Estimates for ideal, clean interfaces

{"formula": "Pm-3m LaSn3(111) on P63/mmc CuScO2(10-10)", "xc": "ML-predicted r2SCAN+rVV10", "remark": "this method failed a lab check: work of separation", "work of separation [J/m²]": 0.95}
{"formula": "Ba(110) on HfN(110) (rock salt structure)", "xc": "ML-predicted r2SCAN+rVV10", "remark": "this method has passed no lab check, and failed one on pairs that react", "work of separation [J/m²]": 2.14}
{"formula": "tetragonal Ni2B(101)/cubic AgCl(100)", "xc": "ML-predicted r2SCAN+rVV10", "remark": "this method failed a lab check: work of separation", "work of separation [J/m²]": 1.59}
{"formula": "cubic YbHg(110)/cubic TaN(100)", "xc": "ML-predicted r2SCAN+rVV10", "work of separation [J/m²]": 1.83}
{"formula": "monoclinic Co2Al9(101)/fcc Pt(100)", "xc": "ML-predicted r2SCAN+rVV10", "work of separation [J/m²]": 5.2}
{"formula": "orthorhombic Te2SO7(010)/rhombohedral LaCuO2(01-12)", "xc": "ML-predicted r2SCAN+rVV10", "work of separation [J/m²]": 0.27}
{"formula": "hexagonal Cr2AlC(0001)/cubic ScPt3(100)", "xc": "ML-predicted r2SCAN+rVV10", "work of separation [J/m²]": 5.27}
{"formula": "zircon-type NbBO4(100)/rhombohedral ScCl3(0001)", "xc": "ML-predicted r2SCAN+rVV10", "work of separation [J/m²]": 0.24}
{"formula": "Im-3m Mo(100) on P6/mmm LaCu2(0001)", "xc": "ML-predicted r2SCAN+rVV10", "work of separation [J/m²]": 3.78}
{"formula": "cubic La(111)/cubic LaMg2(111)", "xc": "ML-predicted r2SCAN+rVV10", "work of separation [J/m²]": 1.89}
{"formula": "Fm-3m PaN(111) on Fm-3m Al(110)", "xc": "ML-predicted r2SCAN+rVV10", "work of separation [J/m²]": 2.76}
{"formula": "chalcopyrite MgGeP2(001)/hexagonal SrCuAs(10-10)", "xc": "ML-predicted r2SCAN+rVV10", "work of separation [J/m²]": 1.44}
{"formula": "hexagonal Pt2Si3(0001)/tetragonal FePd(001)", "xc": "ML-predicted r2SCAN+rVV10", "work of separation [J/m²]": 3.95}
{"formula": "P63/mmc Ti3SiC2(0001) on F-43m ZnSe(111)A", "xc": "ML-predicted r2SCAN+rVV10", "remark": "this method failed a lab check: work of separation", "work of separation [J/m²]": 2.65}
{"formula": "cubic Fe3O4(100)/zinc-blende ZnTe(110)", "xc": "ML-predicted r2SCAN+rVV10", "remark": "this method failed a lab check: work of separation", "work of separation [J/m²]": 0.57}
{"formula": "L12 NbIr3(111)/orthorhombic FeP2(010)", "xc": "ML-predicted r2SCAN+rVV10", "remark": "this method failed a lab check: work of separation", "work of separation [J/m²]": 4.25}
{"formula": "P63/mmc Ti3Al(0001) on F-43m AlAs(110)", "xc": "ML-predicted r2SCAN+rVV10", "remark": "this method failed a lab check: work of separation", "work of separation [J/m²]": 2.27}
{"formula": "tetragonal Hf3Te2(001)/orthorhombic Ca2Ge(001)", "xc": "ML-predicted r2SCAN+rVV10", "remark": "this method failed a lab check: work of separation", "work of separation [J/m²]": 0.69}
{"formula": "tetragonal NbP(001)/NaCl-type ThGe(100)", "xc": "ML-predicted r2SCAN+rVV10", "work of separation [J/m²]": 2.92}
{"formula": "Fm-3m K2S(110) on I41/amd TiO2(101)", "xc": "ML-predicted r2SCAN+rVV10", "work of separation [J/m²]": 0.75}
{"formula": "cubic Laves phase PrPt2(110)/bcc K(100)", "xc": "ML-predicted r2SCAN+rVV10", "work of separation [J/m²]": 1.09}
{"formula": "Ir(111) on WSi2(001) (molybdenum disilicide structure)", "xc": "ML-predicted r2SCAN+rVV10", "remark": "this method has passed no lab check, and failed one on pairs that react", "work of separation [J/m²]": 4.69}
{"formula": "tetragonal Hf2Ge(211)/hexagonal Cd(0001)", "xc": "ML-predicted r2SCAN+rVV10", "work of separation [J/m²]": 1.92}
{"formula": "tetragonal MgH2(100)/orthorhombic GeS(100)", "xc": "ML-predicted r2SCAN+rVV10", "work of separation [J/m²]": 0.27}
{"formula": "bcc Li(111)/orthorhombic SrCaGe(001)", "xc": "ML-predicted r2SCAN+rVV10", "remark": "this method failed a lab check: work of separation", "work of separation [J/m²]": 1}
{"formula": "Fm-3m Cs2PtCl6(111) on Pmn21 Ag3PS4(100)", "xc": "ML-predicted r2SCAN+rVV10", "work of separation [J/m²]": 0.28}
{"formula": "fcc Cu(111)/monoclinic Cu2SnS3(010)", "xc": "ML-predicted r2SCAN+rVV10", "remark": "this method failed a lab check: work of separation", "work of separation [J/m²]": 1.74}
{"formula": "P42/mnm RuO2(100) on Pnnm CuSe2(101)", "xc": "ML-predicted r2SCAN+rVV10", "work of separation [J/m²]": 0.62}
{"formula": "L12 VIr3(110)/fcc Au(100)", "xc": "ML-predicted r2SCAN+rVV10", "work of separation [J/m²]": 3.64}
{"formula": "R-3m PtCoO2(01-12) on F-43m ZnTe(110)", "xc": "ML-predicted r2SCAN+rVV10", "remark": "this method failed a lab check: work of separation", "work of separation [J/m²]": 1.03}
{"formula": "monoclinic TaSb2(001)/γ-Bi2MoO6(110)", "xc": "ML-predicted r2SCAN+rVV10", "remark": "this method failed a lab check: work of separation", "work of separation [J/m²]": 1.91}
{"formula": "cubic ZnS(111)B/cubic Ar(111)", "xc": "ML-predicted r2SCAN+rVV10", "work of separation [J/m²]": 0.13}